- trigonal Ho₃Zr₃Te₂AsS₅F (P31m, #157): ML-r2SCAN+rVV10 K_0 48.0 GPa
- monoclinic ordered In₀.₂₅Ga₀.₇₅N (Cm, #8), neutral vacancy on the nitrogen sublattice, nitrogen-rich environment: ML-r2SCAN formation energy E_f 1.78 eV
- monoclinic Tl₂SbP₂S₇ (C2/c, #15): ML-r2SCAN+rVV10 predicted VBM–CBM gap 2.19 eV
- orthorhombic Hf₄ZnIn₂ (Cmmm, #65): ML-r2SCAN predicted VBM–CBM gap 0.00 eV